Rough figures, taken from calculations and perturbed at random.

Approximate HSE06 | the N–vacancy pair moving on the O sublattice in α-quartz silica (1+ charge state) (remark: r2SCAN's barrier changed by -0.33 eV from the smaller supercell to the larger, so it may not be converged in the cell's size; In r2SCAN a form with the empty site further from the guest, or the host further rearranged, lies up to 1.1 eV below the lowest compact form; The r2SCAN search in 72 sites also met a path whose top is at only about 3.4 eV) | maximum E_saddle among steps that move the dopant | about 4.27 eV
Estimated maximum E_saddle among steps that move the dopant for the Zr–vacancy pair moving on the Al sublattice in zinc-blende aluminum arsenide (2- charge state) (approximate r2SCAN): about 0.59 eV.
The maximum E_saddle among steps that move the dopant that approximate r2SCAN assigns to the vanadium–vacancy pair moving on the Rh sublattice in fcc rhodium is about 1.10 eV.
In this work, the maximum E_saddle among steps that move the dopant for Ge migration by the vacancy mechanism in Ta (Im-3m, bcc, on Ta's site, paired with a vacancy of Ta) at the approximate r2SCAN level is about 0.5 eV.
Evaluating the maximum E_saddle among steps that move the dopant for the In–vacancy pair moving on the Sn sublattice in rutile tin dioxide (5- charge state) (remark: r2SCAN's barrier changed by -0.46 eV from the smaller supercell to the larger, so it may not be converged in the cell's size; The guest and the vacancy have formal charges of one sign, so they may repel, and be kept together only by the definition) with approximate HSE06 gives about 2.29 eV.
For the Ca–vacancy pair moving on the Al sublattice in corundum alumina (4- charge state) (remark: 2 of the search's elastic bands or relaxations gave no result, which could hide a lower path; The guest and the vacancy have formal charges of one sign, so they may repel, and be kept together only by the definition), the maximum E_saddle among steps that move the dopant expected from approximate r2SCAN is about 2.52 eV.
For the Sn–vacancy pair moving on the Pt sublattice in fcc platinum, approximate r2SCAN gives the maximum E_saddle among steps that move the dopant as about 0.9 eV.
The predicted maximum E_saddle among steps that move the dopant for the Fe–vacancy pair moving on the Y sublattice in rhombohedral yttrium oxyfluoride (3- charge state, unpaired electrons: 5), using approximate HSE06, is 2.50 eV.
Approximate HSE06 predicts the maximum E_saddle among steps that move the dopant for Cl migration by the vacancy mechanism in Sc2O3 (Ia-3, bixbyite, on O's site, paired with a vacancy of O, charge +1) (remark: At the lowest form or the saddle a carrier is only weakly bound, and spreads over much of the supercell) to be about 2.96 eV.
The approximate HSE06 maximum E_saddle among steps that move the dopant for the Zn–vacancy pair moving on the Al sublattice in wurtzite aluminum nitride (4- charge state) (remark: The guest and the vacancy have formal charges of one sign, so they may repel, and be kept together only by the definition) is about 1.43 eV.
Method: approximate r2SCAN; property: maximum E_saddle among steps that move the dopant; structure: the C–vacancy pair moving on the O sublattice in zircon-type ZrSiO4 (2- charge state); value: about 3.71 eV.
